Surrogate-model predictions

estimated r2SCAN+rVV10 gives an AgAlTe2(110)/hexagonal CdSe(11-20) stack a work of separation of 0.3 J/m².

estimated r2SCAN+rVV10 gives a Hf(10-11)/Ag(111) stack a work of separation of 2.9 J/m².